Within ML-DFT (r2SCAN), Mg26S27Zn (P212121, No. 19) is found to have a bulk modulus B of 62 GPa. Within ML-r2SCAN+rVV10, Sc15Sb2AsSe15 (C2/m) is found to have a plasma frequency ω_p of 3.5 eV. A neutral missing S atom in NaS4Sc2 (R-3m, No. 166) (at the S-rich extreme) was studied in ML-DFT (r2SCAN), where its formation enthalpy equals -0.2 eV. A N atom occupying a S lattice site in Cu2ZnGeS4 (CZGeS) (Pmn21, No. 31) was studied in ML-r2SCAN with HSE06 band edges (remark: further charges may be stable), where its (0/-1) defect level above the top of the valence band equals 0.5 eV. Within ML-DFT (r2SCAN), Fe50Ir32Pd18 amorphous alloy (remark: a learned potential made the glass) is found to have a mass density (ρ) of 12.4 g/cc. Within ML-r2SCAN+rVV10, the Au(110)/PdSe2 monolayer junction is found to have a rigid work of separation of 1.0 J/m2. CaCd7O8 (P3m1) was studied in ML-DFT (r2SCAN), where its mean κ_lat at 300 K with no phonon–isotope scattering (r2SCAN phonon BTE) equals 7 W/m-K. A single Bi ↔ Ca site swap in BaBi4CaO8 (R3m, No. 160) (charge: 0) was studied in ML-DFT (r2SCAN), where its ΔE for site exchange of a nearby atom pair equals 0.0 eV. Within ML-DFT (r2SCAN), a neutral Mn vacancy in MnW6Ge6 (P6/mmm) (Mn-rich) is found to have a formation enthalpy of 0.3 eV. Te(10-10) on AlN(10-10), lattice match 4 was studied in ML-r2SCAN+rVV10 (remark: this method failed a lab check), where its W_sep equals 0.7 J/m2. Ce8As4IrO3 (R-3m) was studied in ML-DFT (r2SCAN), where its predicted E_gap equals 0.0 eV. Ba2CuMgO3Te (P4/nmm, No. 129) was studied in ML-HSE06+D3, where its enthalpy of formation equals -2.1 eV atom⁻¹. GaCo7Ir24 (I4/mmm) was studied in ML-DFT (r2SCAN), where its bulk modulus B equals 314 GPa. Within ML-DFT (r2SCAN), the (0001) HfLiO6Ru surface (P-31c, No. 163) is found to have an electron work function of 6.8 eV. C4TiW2Y (P2/m, No. 10) was studied in ML-DFT (r2SCAN), where its elastic shear modulus equals 184 GPa. Within ML-r2SCAN+rVV10, MnTe7Y2 (Cmcm, No. 63) (remark: without LO-TO splitting) is found to have a maximum zone-center phonon frequency (no LO-TO splitting) of 201 1/cm. Ca3Fe9(PO4)8 (P-1) was studied in ML-r2SCAN+U, where its effective mass of electrons equals 19 m_e. Within ML-hybrid DFT (HSE06), GeMnO5Ti (Pnma, No. 62) is found to have a predicted E_gap of 3.5 eV. Br12NY7 (P3m1, No. 156) was studied in ML-hybrid DFT (HSE06), where its predicted E_gap equals 0.3 eV. Within ML-r2SCAN+rVV10, the (11-20) surface of InSbSeS2 (P3m1) (from the bulk band edges) is found to have an ionization potential (IP) of 5.5 eV. O8TeV2 (P212121, No. 19) was studied in ML-r2SCAN+U, where its bulk modulus B equals 51 GPa. Within ML-hybrid DFT (HSE06), Br7I7OPa6Se (P1, No. 1) is found to have a high-frequency relative permittivity of 6.1. Within ML-r2SCAN, from the Fermi surface, LiNiRhSn (P4/nmm, No. 129) is found to have a mean plasma frequency of 4.5 eV. a-La0.53Si0.42Mg0.05O1.16N0.35 was studied in an ML model of a learned potential, where its mass density (ρ) equals 5.0 g/cc. Th interstitial migration in Ga3Ge2O14SbTh3 (P321, No. 150) (ion charge: 2, path: the easiest) was studied in ML-r2SCAN on a learned potential's paths, where its migration energy barrier equals 1.8 eV. Within ML-DFT (r2SCAN), RuS5Tl2 (P21/c, No. 14) is found to have an enthalpy of formation of -0.3 eV atom⁻¹. Within ML-DFT (r2SCAN), C9Cr8Ge9Hf4Ti2V4 (I4/mmm, No. 139) is found to have an elastic shear modulus of 120 GPa. N4Sc2W (P21/c, No. 14) was studied in ML-DFT (r2SCAN), where its bulk modulus B equals 153 GPa. the (10-11) CuIn3Pt2Sc3 surface (P-62m, No. 189) was studied in ML-DFT (r2SCAN), where its electron work function equals 3.9 eV. Within ML-DFT (r2SCAN), Cu2O5Y2 (P21/m, No. 11) is found to have a high-frequency relative permittivity of 5.2. Within ML-DFT (r2SCAN), Ag2BiS4Sb (P-1, No. 2) is found to have an elastic shear modulus of 15 GPa. Within ML-DFT (r2SCAN), a single Ga ↔ Co site swap in CoGa (Pm-3m, No. 221) (charge: 0) is found to have a ΔE for site exchange of a nearby atom pair of 2.4 eV.